Approximate values: calculated results with some random noise added.

In this work, the highest saddle-point energy for solute jumps for diffusion of tantalum-site zinc via tantalum vacancies in WC-type tantalum mononitride at the approximate r2SCAN level is about 1.0 eV.
Density functional theory with approximate HSE06 puts the energy on the substitutional site in the interior of Si relative to the main interface site for S replacing Ge or Si at the interface between Ge and the Si(111) substrate (impurity sheet density 1.95×10¹⁴ cm⁻²) at 0.04 eV.
In this work, the valence band step from Sb2Te3 to BiOI for a bilayer with Sb2Te3 on top of BiOI (remark: this method failed a lab check: barrier for holes) at the approximate r2SCAN+rVV10 with HSE06 band edges level is about -1.4 eV.
Q: What is the approximate HSE06 + spin-orbit coupling change in electron Schottky barrier height for the Sb dopant occupying the Ge position at site 3, next to 1 Ti and 3 Ge, within amorphous Ti0.50(Si,Ge)0.50 in contact with Si0.5Ge0.5 (sample 11)? A: about 0.2 eV.
Our approximate r2SCAN+rVV10 with HSE06 band edges estimate of the conduction band step from InF3 to MoS2 for R3m MoS2(0001) on R-3c InF3(01-12) is -0.2 eV.
In approximate r2SCAN, the E(solute at interface) − E(solute in bulk In0.5Ga0.5As) associated with Sb_As at the In0.5Al0.5As/In0.5Ga0.5As(001) interface (impurity sheet density 1.44×10¹⁴ cm⁻²) is -0.06 eV.
Question: For the Pd(Cd) alloy at 650 K, what is the grain boundary segregation free energy in approximate r2SCAN? Answer: 0.0 eV.
At the approximate HSE06 level, the Eb for neutral defects (energy released on pairing) for a magnesium–vacancy defect pair (Mg_Zn–V_Ga) in IGZO (InGaZnO4) (P2/m, No. 10, ordered arrangement of the alloy atoms) (remark: the host may rearrange around Mg_Zn–v_Ga(0); the host may rearrange around v_Ga(0); v_Ga can rearrange into a lower defect) is 0.11 eV.
In the case of interstitial Cu at the Ge/Si(001) interface (impurity sheet density 1.69×10¹⁴ cm⁻²) (remark: another sort of site lies lower), the E_seg (from bulk Ge) from approximate HSE06 is -0.39 eV.
Modelling a carbon–tungsten defect pair (C_O–W_In) in bixbyite indium sesquioxide (Ia-3, No. 206) (remark: a level of C_O–W_In may be missing) with approximate HSE06, one finds that the metastable transition level (3+/4+) below Ec is about 1.40 eV.
For the Eb for Al_Y⁰ + V_O⁰ → (Al_Y–V_O)⁰ (energy released on pairing) of an aluminum–vacancy defect pair (Al_Y–V_O) in C-type yttrium(III) oxide, approximate r2SCAN yields about 0.39 eV.
For the Eb for Be_Ga⁻ + V_In⁻ → (Be_Ga–V_In)²⁻ (energy released on pairing) for a beryllium–vacancy defect pair (Be_Ga–V_In) in CuAu-I ordered In0.5Ga0.5As (P-4m2, No. 115, ordered arrangement of the alloy atoms) (remark: Be_Ga–v_In can rearrange into a lower defect; v_In can rearrange into a lower defect), the approximate HSE06 value is -0.07 eV.
The approximate HSE06 Eb for neutral defects (energy released on pairing) for a titanium–zinc defect pair (Ti_Al–Zn_Al) in aluminum nitride (AlN) is about 3.13 eV.
Entry for H as an interstitial at the interface of InAs on GaSb(001) (1.33×10¹⁴ per cm²): approximate r2SCAN energy of an interstitial at the interface relative to the main interface site = about 0.01 eV.
For a Σ13(320) grain boundary in Rh with S in hole 1 and Si for its roomy atom and P for its tight atom, we find the approximate r2SCAN segregation energy per defect to be -1.2 eV.
With approximate r2SCAN+rVV10 with HSE06 band edges, the conduction band step from PtSe2 to PtTeSe for a bilayer with PtTeSe on top of PtSe2 is about -0.67 eV.
For O on N's site next to a vacancy of N in β-Si3N4 (P63/m), the metastable double donor level (+/2+) above Ev expected from approximate HSE06 is 2.6 eV.
If approximate r2SCAN is used for diffusion of yttrium-site hafnium via yttrium vacancies in rhombohedral yttrium oxyfluoride (2- charge state), the resulting highest saddle-point energy for solute jumps is 3.13 eV.
